Surrogate-model predictions

Formula	Symmetry	System	Functional	Remark	Result
quartz (SiO$_2$)	P3$_2$21	cadmium–yttrium complex (Cd$_{\mathrm{Si}}$–Y$_{\mathrm{Si}}$)	ML-HSE06	shallow levels aren't counted	donor level (0/+) above E$_v$ 1.2 eV
theta-Al2O3	C2/m	Mg on Al's site next to interstitial Mn	ML-predicted HSE06	shallow levels aren't counted	donor level (0/+) above E$_v$ 3.41 eV
ferroelectric orthorhombic HfO$_2$	-	phosphorus–silicon complex (P$_{\mathrm{Hf}}$–Si$_{\mathrm{Hf}}$)	ML-predicted HSE06	shallow levels aren't counted	transition level (-/+) above E$_v$ 4.22 eV
α-quartz GeO$_2$	-	manganese–nickel complex (Mn$_{\mathrm{i}}$–Ni$_{\mathrm{i}}$)	ML-predicted HSE06	shallow levels aren't counted	acceptor level (-/0) above E$_v$ 5.12 eV